Calculated results with some random noise added

beta-gallium oxide in C2/m, (N(O) + Al(Ga)) complex by approximate HSE06 (remark: Al_Ga–N_O(+3) has rearranged away from the named sites) -> transition level (3+/1+) above Ev 1.16 eV
4H-silicon carbide, (Va(Si) + Mg(Si)) complex by approximate HSE06 (remark: Mg_Si–v_Si(+2) can rearrange into a lower defect; Mg_Si–v_Si can rearrange into a lower defect; at or just beyond a band edge in HSE06) -> double donor level (2+/1+) above Ev -0.61 eV
m-zirconia, (Va(Zr) + Va(O)) complex by approximate HSE06 -> triple acceptor level (2−/3−) above Ev 4.77 eV
α-gallium nitride, (Mn(Ga) + Li(Ga)) complex by approximate HSE06 -> donor level (1+/0) above Ev 0.53 eV
wurtzite aluminum nitride, (Va(N) + Ga(Al)) complex by approximate HSE06 -> double acceptor level (1−/2−) above Ev 5.01 eV
2H-molybdenum disulfide, (H(i) + Ti(Mo)) complex by approximate HSE06 -> acceptor level (0/1−) above Ev -0.29 eV
hexagonal La2O3 in P-3m1, vacancy of La next to a vacancy of O by approximate HSE06 (remark: the host may rearrange around v_La–v_O(+2); a lower state of v_La–v_O(+2) may be missing; the host may rearrange around v_La–v_O(+1)) -> double donor level (2+/1+) above Ev 1.11 eV
ferroelectric orthorhombic hafnium oxide, (Ti(Hf) + Sc(Hf)) complex by approximate HSE06 (remark: the host may rearrange around Sc_Hf–Ti_Hf(+1); the host may rearrange around Sc_Hf–Ti_Hf(+2)) -> double donor level (2+/1+) above Ev 0.06 eV
ordered Hf0.5Zr0.5O2 in Pc, (Y(Hf) + Sr(Hf)) complex, alloy with ordered site occupancy by approximate HSE06 (remark: the host may rearrange around Sr_Hf–Y_Hf(+1)) -> donor level (1+/0) above Ev 0.73 eV
zinc-blende gallium phosphide in F-43m, (Va(Ga) + Mg(Ga)) complex by approximate HSE06 (remark: Mg_Ga–v_Ga can rearrange into a lower defect) -> transition level (3−/4−) above Ev 2.15 eV
α-Al2O3 in R-3c, C on Al's site next to a vacancy of Al by approximate HSE06 (remark: C_Al–v_Al(-5) may not be converged; the host may rearrange around C_Al–v_Al(-7); C_Al–v_Al(-7) may not be converged) -> transition level (5−/7−) above Ev 7.39 eV